Output of a DFT surrogate for materials that may not exist (not calculations):

According to ML-r²SCAN+rVV10, GaAlSe2 [C2/c] has a bulk modulus B_0 of 23.0 GPa.
At the ML-PBEsol level, MgNi3SnGe3 [Amm2] shows an estimated bandgap of 0.00 eV.
According to ML-r2SCAN, Sr2H3Br [P-3m1] has a static ε_r of 10.9.
According to ML-r²SCAN+rVV10, melt-quenched amorphous MgO-B2O3-GeO2-SiO2 (molar ratio 45.3:16.3:30.2:8.1) (remark: a learned potential made the glass) has a dens. of 3.25 g/cm³.
According to ML-r2SCAN, S in Ta at 600 K has a grain boundary segregation free energy of -2.33 eV.
At the ML-r²SCAN+rVV10 level, PbTi2O6 [P32] shows an estimated bandgap of 1.81 eV.
According to ML-r²SCAN+rVV10, an Ag(111) contact to monolayer ZrSe2 has an unrelaxed work of separation W_sep of 0.84 J/m2.
According to ML-r²SCAN+rVV10, a monoclinic NdS2(100)/orthorhombic Y3TaO7(010) stack (remark: this method failed a lab check) has a work of separation of 1.01 J/m2.
According to an ML model of a learned potential, melt-quenched amorphous S52Se24Si16Ga8 has a dens. of 2.53 g/cm³.
At the ML-r²SCAN with HSE06's shift level, amorphous Al62Si23Ti15 oxide (remark: a learned potential made the glass; this method failed a lab check) shows an estimated Tauc bandgap E_g of 4.41 eV.
According to ML-r²SCAN with hybrid band edges, a BaSiO3 gate dielectric on 4H-SiC (remark: a learned potential made the glass; this method failed a lab check) has a conduction band offset (BaSiO3 relative to 4H-SiC) of 1.41 eV.
At the ML-r²SCAN+rVV10 level, the As–Se antisite pair in MgAsSe3 [R-3] (charge: 0) shows a site-exchange energy for two neighboring atoms of 2.62 eV.
At the ML-r2SCAN level, CaIr4In [F-43m] shows a resistivity ρ at 300 K of 94 micro-ohm cm.
At the ML-HSE06 level, the (001) surface plane of Cs2RbPaO4 [P2/m] (from the bulk band edges) shows an IP of 2.17 eV.
At the ML-r2SCAN level, BaLi2Ta2ZnSn2O12 [C2] shows an effective hole mass of 3.7 mₑ.
According to ML-r²SCAN+rVV10 with HSE06 band edges, a NiSi2(110) contact to monolayer GaS (remark: this method failed a lab check) has a Φ_Bn of 1.08 eV.
According to ML-r²SCAN+rVV10, the (101) surface plane of Ba3Sn2P4 [C2/c] has an IP of 3.52 eV.
At the ML-r2SCAN level, phosphorus in iridium at 550 K shows a grain boundary segregation free energy of -1.79 eV.
According to ML-r²SCANh, Au2SiO3 [P212121] has an estimated bandgap of 1.89 eV.
According to ML-HSE06, K4YSc2InSe8 [P-3m1] has an estimated bandgap of 1.92 eV.
According to ML-HSE06 + SOC, In0.125Al0.875As0.125Sb0.875/In0.9375Ga0.0625P on InP(001) (remark: this method failed a lab check) has a conduction band offset (In0.9375Ga0.0625P relative to In0.125Al0.875As0.125Sb0.875) of -0.58 eV.
At the ML-r2SCAN level, Hf2Pd2Ga3 [C2/m] shows an unscreened plasma frequency of 3.77 eV.
According to ML-r²SCAN+rVV10 with HSE06 band edges, a Cd-on-Ag antisite defect in AgCdAlS3 [Cm] (remark: further charges may be stable) has a (+/0) level relative to the valence band maximum of 1.99 eV.
At the ML-r²SCAN with HSE06's shift level, melt-quenched amorphous Si0.67Mg0.27B0.06O0.68N0.68 (remark: a learned potential made the glass; this method failed a lab check) shows an estimated Tauc bandgap E_g of 5.06 eV.